Approximate values from a learned model.

ML-r2SCAN+rVV10 run on SrCaRhGa (R3m) finished: heat of formation = -0.47 eV atom⁻¹